{"compound": "Ca2Sn3Bi3", "space_group": "P-62m", "method": "ML-r2SCAN+rVV10", "permittivity at 633 nm (ε2)": 33.9}
{"compound": "yttrium scandium antimonide (YScSb)", "space_group": "I4/mmm", "method": "ML-r2SCAN+rVV10", "permittivity at 633 nm (ε2)": 9.2}
{"compound": "Hf-Ni-Ga compound Hf4Ni3Ga", "space_group": "R-3m", "method": "ML-r2SCAN", "permittivity at 633 nm (ε2)": 14.7}
{"compound": "La2Y2SnGeC", "space_group": "P4/mmm", "method": "ML-r2SCAN", "permittivity at 633 nm (ε2)": 15.0}
{"compound": "Tl-Ag-Pd compound Tl2AgPd", "space_group": "Fm-3m", "method": "ML-r2SCAN", "permittivity at 633 nm (ε2)": 18.1}
{"compound": "Co-Pd-Ir compound CoPd3Ir4", "space_group": "I4/mmm", "method": "ML-r2SCAN", "permittivity at 633 nm (ε2)": 29.3}
{"compound": "Zr2TaSn", "space_group": "P21/m", "method": "ML-r2SCAN", "permittivity at 633 nm (ε2)": 19.1}
{"compound": "Ag-Ga-Sn compound AgGa2Sn2", "space_group": "P4/mbm", "method": "ML-r2SCAN", "permittivity at 633 nm (ε2)": 26.8}
{"compound": "silver zinc antimonide (Ag12ZnSb3)", "space_group": "P4/mmm", "method": "ML-r2SCAN", "permittivity at 633 nm (ε2)": 13.1}
{"compound": "Hf-Ta-Ru compound Hf3TaRu2", "space_group": "P4/mmm", "method": "ML-r2SCAN", "permittivity at 633 nm (ε2)": 24.0}
{"compound": "Al-V-Ni-Rh compound Al4V4Ni5Rh19", "space_group": "Imma", "method": "ML-r2SCAN", "permittivity at 633 nm (ε2)": 39.2}
{"compound": "Sc6GeSbTe2As2", "space_group": "R-3m", "method": "ML-r2SCAN", "permittivity at 633 nm (ε2)": 12.4}
{"compound": "yttrium germanide (Y3Ge4)", "space_group": "Immm", "method": "ML-r2SCAN", "permittivity at 633 nm (ε2)": 17.6}
{"compound": "Sr-Y-Ga-Fe compound SrYGaFe2", "space_group": "Imm2", "method": "ML-r2SCAN", "permittivity at 633 nm (ε2)": 16.4}
{"compound": "Hf3Zr6GaPd36Rh2", "space_group": "P31m", "method": "ML-r2SCAN", "permittivity at 633 nm (ε2)": 33.2}
{"compound": "Y-Pd-Ag-Ga compound Y2Pd3AgGa4", "space_group": "P-4m2", "method": "ML-r2SCAN", "permittivity at 633 nm (ε2)": 9.9}
{"compound": "La4SnAsSe2", "space_group": "P2/m", "method": "ML-r2SCAN+rVV10", "permittivity at 633 nm (ε2)": 6.8}
{"compound": "niobium tin sulfide (Nb10Sn6S)", "space_group": "P-31m", "method": "ML-r2SCAN", "permittivity at 633 nm (ε2)": 21.4}
{"compound": "Co-Cu-Ni-Pd compound Co5Cu5NiPd", "space_group": "Cmmm", "method": "ML-r2SCAN", "permittivity at 633 nm (ε2)": 19.1}
{"compound": "Mg-Zr-Cu compound Mg3ZrCu8", "space_group": "P3m1", "method": "ML-r2SCAN", "permittivity at 633 nm (ε2)": 17.8}
{"compound": "VPdAg2", "space_group": "P4/mmm", "method": "ML-r2SCAN", "permittivity at 633 nm (ε2)": 20.7}
{"compound": "zirconium zinc indium nitride (Zr4ZnInN2)", "space_group": "P-6m2", "method": "ML-r2SCAN", "permittivity at 633 nm (ε2)": 19.3}
{"compound": "Zr-Ga-Mg compound ZrGa15Mg4", "space_group": "P4/mmm", "method": "ML-r2SCAN", "permittivity at 633 nm (ε2)": 31.0}
{"compound": "La-Ag-Al compound LaAg3Al2", "space_group": "P6/mmm", "method": "ML-r2SCAN", "permittivity at 633 nm (ε2)": 15.5}